glassy As0.33Sb0.15Se0.52 / an ML model of a learned potential / mass density (ρ) 4.6 g cm⁻³
glassy Ga0.73Ti0.27O1.635 / an ML model of a learned potential / mass density (ρ) 4.3 g cm⁻³